Surrogate-model predictions for possibly hypothetical materials (not simulated directly)

crystal	symmetry	method	result
orthorhombic InCsO₂	Cmcm, #63	ML-r2SCAN+rVV10 shifted to the HSE06 gap	birefringence at 589 nm 0.063
Ba2CuTa2F14	C2/c	ML-r2SCAN+U	distance to the next conduction band of its spin 0.01 eV